Output of a DFT surrogate (not first-principles results):

According to ML-r2SCAN, La16As9P3S4 in Cmmm, #65 has a C66 of 30 GPa.
At the ML-r2SCAN level, Ta5FeCo3Pd4Rh6 in P4/mmm, #123 shows a C66 of 146 GPa.
According to ML-r2SCAN, Ga4TaN5 in Immm, #71 has a C66 of 134 GPa.
According to ML-r2SCAN, TaCrTi2 in P4mm, #99 has a C66 of 49 GPa.
At the ML-r2SCAN level, YFe2Ga8 in P4122, #91 shows a C66 of 53 GPa.
At the ML-r2SCAN level, Sr2LaGa2Ge2 in Immm shows a C66 of 43 GPa.
At the ML-r2SCAN level, Rb2Zn2O3 in P43212, #96 shows a C66 of 25 GPa.
According to ML-r2SCAN, Ba2BN2I in P21/m has a C66 of 13 GPa.
According to ML-r2SCAN, BaCuSe2O7 in Ama2, #40 has a C66 of 23 GPa.
According to ML-r2SCAN, ZrNiPt6 in C2/m, #12 has a C66 of 103 GPa.
At the ML-r2SCAN level, Ca4CuC3Se2O17 in P21/c, #14 shows a C66 of 29 GPa.
At the ML-r2SCAN level, TaZnCu in Imm2, #44 shows a C66 of 113 GPa.
According to ML-r2SCAN+rVV10, C2H7S8VBa in P21/c, #14 has a C66 of 7 GPa.
According to ML-r2SCAN+rVV10, C6H10N18O2 in P-1, #2 has a C66 of 13 GPa.
At the ML-r2SCAN level, Ca3Zr4 in I4/mmm shows a C66 of 16 GPa.
According to ML-r2SCAN+U, Ti2Ni2TeMoO12 in P2, #3 has a C66 of 83 GPa.
According to ML-r2SCAN, BiGaO4 in Cmmm, #65 has a C66 of 30 GPa.
At the ML-r2SCAN+U level, EuInVF6 in C2 shows a C66 of 12 GPa.
At the ML-r2SCAN level, Ba2Rh4PdSb3 in P-4m2, #115 shows a C66 of 25 GPa.
At the ML-r2SCAN level, La2MgGe2 in P4/mbm, #127 shows a C66 of 54 GPa.
According to ML-r2SCAN, Sr12Sn3Ga in P4/mmm, #123 has a C66 of 21 GPa.
At the ML-r2SCAN+rVV10 level, AgZn2AlTe4 in P2/m shows a C66 of 23 GPa.
At the ML-r2SCAN level, Co3Ag in C2/m, #12 shows a C66 of 82 GPa.
According to ML-r2SCAN, Sc4MgZr in C2/m, #12 has a C66 of 42 GPa.